None of the values below was calculated or measured; each is a machine-learned estimate of what the named method would yield. Some random noise has been added.

We report the estimated r²SCAN relaxed adhesion energy (work per area to split the interface, minimized over which surface keeps the impurity) for MgB2(10-11) covered first with a sheet density of 1.4e15 F atoms per cm² and then with Tl(0001) (remark: not checked against measurements) as 0.3 J/m^2.
Estimated r2SCAN+rVV10 predicts the relaxed adhesion energy (work per area to split the interface, minimized over which surface keeps the impurity) for Ag(001)/W2C(111) with Cl at a dose of 8.2e14 cm^-2 between film and substrate (remark: this method has passed no lab check, and failed one on pairs that react) to be 0.6 J/m^2.
Based on estimated r²SCAN, the segregation energy (minimum dopant energy over interface sites minus its energy within the semiconductor) for In at a site normally held by Ge at the junction of IrSn2 (relaxed from COD 9009019) and Ge(110) (remark: an idealized interface) is estimated at -1.0 eV.
Property: segregation energy (energy change on moving the dopant from inside the semiconductor to its most stable interface site); system: substitutional Sb located at the Si(100)/WSi2 (MoSi2 type) boundary (remark: an idealized interface); estimated r²SCAN value: about -0.9 eV.
If you need the separation energy per unit area (after relaxation, impurity kept on the side that minimizes the energy) for B-terminated NbB2(0001) coated with Rh(001), with a sheet density of 8.6e14 S atoms per cm² at the boundary (remark: not checked against measurements), estimated r²SCAN gives about 0.27 J/m^2.
For the segregation energy per dopant atom of P on the Si sublattice at the interface between Tl and SiGe(110) (remark: an idealized interface), estimated r²SCAN yields about -1.9 eV.
